Estimates from a network trained on simulations for materials that may not exist (not calculations):

Task: estimate the ML-DFT-r2SCAN result for AlLa5Mg2 (I4/mmm, No. 139).
Answer: bulk resistivity at room temperature 117 micro-ohm cm